Output of a DFT surrogate for real and hypothetical materials (not calculations)

ML-r2SCAN with HSE06's shift run on Nb0.75Y0.17Sr0.08OxNy glass (N/(N+O) = 0.07) (remark: a learned potential made the glass; this method failed a lab check) finished: predicted Eg (Tauc) = 3.9 eV
ML-r2SCAN with HSE06's shift run on Al0.69Hf0.16Si0.15O1.655 glass (remark: a learned potential made the glass; this method failed a lab check) finished: predicted Eg (Tauc) = 6.0 eV
ML-r2SCAN with HSE06's shift run on Nb0.68P0.32O2.5 glass (remark: a learned potential made the glass; this method failed a lab check) finished: predicted Eg (Tauc) = 4.2 eV
ML-r2SCAN with HSE06's shift run on Ge0.43Si0.35Ga0.22O1.89 glass (remark: a learned potential made the glass; this method failed a lab check) finished: predicted Eg (Tauc) = 4.8 eV
ML-r2SCAN with HSE06's shift run on Zr0.73Zn0.27O1.73 glass (remark: a learned potential made the glass; this method failed a lab check) finished: predicted Eg (Tauc) = 5.0 eV
ML-r2SCAN with HSE06's shift run on Si0.65Ta0.35O2.175 glass (remark: a learned potential made the glass; this method failed a lab check) finished: predicted Eg (Tauc) = 5.3 eV
ML-r2SCAN with HSE06's shift run on Ge49Sb3Se28Sn20 glass (remark: a learned potential made the glass; this method failed a lab check) finished: predicted Eg (Tauc) = 0.4 eV
ML-r2SCAN with HSE06's shift run on Al0.6La0.31Ti0.09O1.545 glass (remark: a learned potential made the glass; this method failed a lab check) finished: predicted Eg (Tauc) = 4.7 eV
ML-r2SCAN with HSE06's shift run on Si0.58Zr0.42O2 glass (remark: a learned potential made the glass; this method failed a lab check) finished: predicted Eg (Tauc) = 5.7 eV
ML-r2SCAN with HSE06's shift run on Ge0.6Ba0.4O1.6 glass (remark: a learned potential made the glass; this method failed a lab check) finished: predicted Eg (Tauc) = 4.5 eV
ML-r2SCAN with HSE06's shift run on Si0.74B0.2Mg0.06O1.84 glass (remark: a learned potential made the glass; this method failed a lab check) finished: predicted Eg (Tauc) = 7.7 eV
ML-r2SCAN with HSE06's shift run on In22Te72Zn6 glass (remark: a learned potential made the glass; this method failed a lab check) finished: predicted Eg (Tauc) = 0.8 eV
ML-r2SCAN with HSE06's shift run on amorphous Co57Al43 oxynitride with 18% N (remark: a learned potential made the glass; this method failed a lab check) finished: predicted Eg (Tauc) = 3.8 eV
ML-r2SCAN with HSE06's shift run on amorphous Hf52La42Ti6 oxide (remark: a learned potential made the glass; this method failed a lab check) finished: predicted Eg (Tauc) = 4.8 eV
ML-r2SCAN with HSE06's shift run on As52Ga11Se23Si14 glass (remark: a learned potential made the glass; this method failed a lab check) finished: predicted Eg (Tauc) = 1.2 eV
ML-r2SCAN with HSE06's shift run on Si0.62Hf0.26Ti0.12OxNy glass (N/(N+O) = 0.16) (remark: a learned potential made the glass; this method failed a lab check) finished: predicted Eg (Tauc) = 3.9 eV